# ML estimates for real and hypothetical materials

| crystal | symmetry | system | method | remark | result |
|---|---|---|---|---|---|
| P6₃/mmc Ti (10-11) on top of Fd-3m Co₃O₄ (100) | - | - | ML-r2SCAN+rVV10 with HSE06 band edges | this method failed a lab check | electron barrier 1.12 eV |
| glassy Sc₂₉Sr₄Se₅₅S₁₂ | - | - | ML-r2SCAN+rVV10 | a learned potential made the glass | formation energy -1.42 eV/atom |
| R-3m Cs2O(10-14) on F-43m InP(110) | - | - | ML-r2SCAN+rVV10 | this method failed a lab check | work of separation 0.70 J/m² |
| KNbTe₂ | P6₃/mmc | - | ML-optB86b-vdW | - | estimated band gap 0.56 eV |
| NaTaTiO₃F₄ | P2₁ | oxygen monovacancy (V(O)) | ML-HSE06 | further charges may be stable | transition level above valence band (0/-1) 4.40 eV |
| glassy As₁₉Ga₉Se₃₂Te₄₀ | - | - | ML-HSE06 | a learned potential made the glass | estimated gap without tail states 1.51 eV |
| glassy Si₀.₃₉Ti₀.₃₈P₀.₁₉Ca₀.₀₄O₁.₆₇₉N₀.₂₅₁ | - | - | ML-r2SCAN with HSE06's shift | a learned potential made the glass; this method failed a lab check | estimated Tauc gap 3.96 eV |
| CuPd (110)/corundum-structured Al₂O₃ (11−20) | - | - | ML-r2SCAN+rVV10 | this method failed a lab check | work of separation 1.31 J/m² |
| InₓGa₁₋ₓAs (x = 0.8125)/Al₀.₆₈₇₅Ga₀.₃₁₂₅As₀.₄₃₇₅Sb₀.₅₆₂₅ interface on InP(001) | - | - | ML-HSE06 + SOC | this method failed a lab check | hole barrier from the first layer into the second -0.09 eV |
| monolayer phosphorene on Os(10-10) | - | - | ML-r2SCAN+rVV10 with HSE06 band edges | this method failed a lab check | electron barrier 0.59 eV |
| (1 1 2)-oriented Ba₈In₆Pb₄O₃ surface | I4₁/amd | - | ML-r²SCAN | - | adsorption energy of H by r2SCAN -0.53 eV |
| HfGe2 on GaN(0001) | - | - | ML-r²SCAN | - | interface energy 0.56 J/m² |
| Mo (110)/monolayer HfS₂ contact | - | - | ML-r2SCAN+rVV10 | - | unrelaxed work of separation 2.07 J/m² |
| glassy Ge₁₀Te₇₀Se₂₀ | - | - | ML-r2SCAN+rVV10 | a learned potential made the glass | formation energy 0.06 eV/atom |
| ZrScSnB₂Rh₅ | P4/mbm | - | ML-r²SCAN | - | energy of formation -0.79 eV/atom |
| AlAsS₃ | C2/m | - | ML-HSE06 | - | estimated band gap 2.10 eV |
| Ba₃Ti₂PuAs₆ | C2/m | - | ML-HSE06 | - | estimated band gap 0.00 eV |
| (10-11)-oriented La₃PSe₃ surface | R3c | - | ML-r²SCAN | - | surface energy 0.78 J/m2 |
| Mg4Ru5Sn4 | C2/m | - | ML-r²SCAN | - | bulk modulus 113 GPa |
| Na₁₆Sb₂ON₈ | R-3 | T = 300 K | ML-r²SCAN | - | isotopically pure lattice thermal conductivity 2.71 W/(m K) |
| U2V2O11 | P21/c | neutral U vacancy, U-rich | ML-r²SCAN | - | defect formation energy 14.84 eV |
| monolayer WSe₂ covered by a-B₀.₇Si₀.₃O₁.₆₅ | - | - | ML-r2SCAN with hybrid band edges | a learned potential made the glass; this method failed a lab check | electron barrier 2.78 eV |
| glassy 41SnO₂-30SiO₂-29WO₃ (mol%) | - | - | ML-r2SCAN with HSE06's shift | a learned potential made the glass; this method failed a lab check | estimated Tauc gap 4.06 eV |
| Tb₇Al₃Co₇Ge₂₁Os₇ | R3 | - | ML-r²SCAN | - | phonon-limited resistivity at 300 K 122 μΩ cm |